Within ML-HSE06 + SOC, Hg0.6875Zn0.1875Cd0.125S0.0625Te0.9375/CdTe (substrate: CdTe(001)) (remark: this method failed a lab check) is found to have an Ec(CdTe) - Ec(Hg0.6875Zn0.1875Cd0.125S0.0625Te0.9375) of 0.82 eV.
Within ML-HSE06 + SOC, GaAs1−xSbx (x = 0.375)/InAs1−xPx (x = 0.75) (substrate: GaSb(001)) (remark: this method failed a lab check) is found to have an Ec(InAs0.25P0.75) - Ec(GaAs0.625Sb0.375) of 0.01 eV.